Learned estimates of DFT results for real and hypothetical materials (not calculations)

compound & theory & remark & elastic modulus [GPa] \\
\hline
a-Ba$_{0.51}$Nb$_{0.3}$Si$_{0.19}$O$_{1.64}$ & ML-r2SCAN+rVV10 & a learned potential made the glass & 48.4 \\
amorphous aluminum zirconium hafnium oxynitride (Al$_{0.69}$Zr$_{0.22}$Hf$_{0.09}$O$_{0.793}$N$_{0.574}$) & ML-r2SCAN+rVV10 & a learned potential made the glass & 169 \\
a-Ti$_{0.49}$La$_{0.35}$Al$_{0.16}$O$_{1.75}$ & ML-r2SCAN+rVV10 & a learned potential made the glass & 103 \\
a-Sn$_{0.69}$Ga$_{0.22}$Al$_{0.09}$O$_{1.85}$ & ML-r2SCAN+rVV10 & a learned potential made the glass & 133 \\
amorphous Fe59Cu31B10 & ML-r2SCAN & a learned potential made the glass; the modulus is about 15% above a fully relaxed glass's & 129 \\
a-Si$_{0.72}$Al$_{0.23}$In$_{0.05}$O$_{1.86}$ & ML-r2SCAN+rVV10 & a learned potential made the glass & 73 \\
amorphous Ge7Se86Te7 & ML-r2SCAN+rVV10 & a learned potential made the glass & 12.5 \\
a-SiNH (atomic ratio Si:N:H = 39:48:13, density 2.081 g/cm³) & ML-r2SCAN+rVV10 & a learned potential made the glass & 126 \\
amorphous Al44P31Mg17Si8 oxynitride with 73% N & ML-r2SCAN+rVV10 & a learned potential made the glass & 192 \\
a-Ni$_{0.63}$H$_{0.37}$ (density 1.626 g/cm³) & ML-r2SCAN+rVV10 & a learned potential made the glass & 87 \\
a-Te$_{0.86}$Ge$_{0.08}$As$_{0.06}$ & ML-r2SCAN+rVV10 & a learned potential made the glass & 19.0 \\
Y$_{0.64}$Ge$_{0.36}$ metallic glass & ML-r2SCAN & a learned potential made the glass; the modulus is about 15% above a fully relaxed glass's & 66 \\
a-P$_{0.59}$Si$_{0.19}$B$_{0.14}$Ta$_{0.08}$O$_{2.26}$ & ML-r2SCAN+rVV10 & a learned potential made the glass & 57 \\
a-Ta$_{0.53}$Ba$_{0.22}$Zr$_{0.15}$Ti$_{0.1}$O$_{2.05}$ & ML-r2SCAN+rVV10 & a learned potential made the glass & 80 \\
a-Sn$_{0.55}$Al$_{0.33}$Si$_{0.12}$O$_{1.83}$ & ML-r2SCAN+rVV10 & a learned potential made the glass & 132 \\
Zr$_{0.76}$Mo$_{0.21}$Pt$_{0.03}$ metallic glass & ML-r2SCAN & a learned potential made the glass; the modulus is about 15% above a fully relaxed glass's & 72 \\
amorphous P56Co37Ba7 & ML-r2SCAN & a learned potential made the glass; the modulus is about 15% above a fully relaxed glass's & 100 \\
amorphous barium tantalum lutetium oxide (Ta/(Ba+Ta+Lu) = 0.35, Lu/(Ba+Ta+Lu) = 0.04) & ML-r2SCAN+rVV10 & a learned potential made the glass & 48.9 \\
Cu$_{0.39}$Mo$_{0.36}$Al$_{0.25}$ metallic glass & ML-r2SCAN & a learned potential made the glass; the modulus is about 15% above a fully relaxed glass's & 137 \\
a-Zn$_{0.51}$Si$_{0.34}$Sb$_{0.15}$ & ML-r2SCAN+rVV10 & a learned potential made the glass & 66 \\
amorphous La84Si16 oxide & ML-r2SCAN+rVV10 & a learned potential made the glass & 78 \\
a-Hf$_{0.54}$Al$_{0.34}$Si$_{0.12}$O$_{1.83}$ & ML-r2SCAN+rVV10 & a learned potential made the glass & 141 \\
Fe$_{0.73}$Ni$_{0.11}$Zr$_{0.1}$Al$_{0.06}$ metallic glass & ML-r2SCAN & a learned potential made the glass; the modulus is about 15% above a fully relaxed glass's & 131 \\
amorphous Al72N28 at 2.391 g/cm³ & ML-r2SCAN+rVV10 & a learned potential made the glass & 152 \\
a-Nb$_{0.79}$Sr$_{0.11}$La$_{0.1}$O$_x$ & ML-r2SCAN+rVV10 & a learned potential made the glass & 67 \\
a-Ta$_{0.89}$Mg$_{0.11}$O$_x$ & ML-r2SCAN+rVV10 & a learned potential made the glass & 94 \\
amorphous Ti89Pb11 oxide & ML-r2SCAN+rVV10 & a learned potential made the glass & 106 \\
a-In$_{0.44}$Ba$_{0.41}$Zr$_{0.15}$O$_{1.37}$ & ML-r2SCAN+rVV10 & a learned potential made the glass & 64 \\
a-As$_{0.59}$Te$_{0.31}$In$_{0.1}$ & ML-r2SCAN+rVV10 & a learned potential made the glass & 25.6 \\
a-Se$_{0.87}$Ag$_{0.13}$ & ML-r2SCAN+rVV10 & a learned potential made the glass & 18.8 \\
a-Si$_{0.44}$Ti$_{0.4}$P$_{0.16}$O$_{2.08}$ & ML-r2SCAN+rVV10 & a learned potential made the glass & 66 \\
amorphous Si83Sr17 oxide & ML-r2SCAN+rVV10 & a learned potential made the glass & 63 \\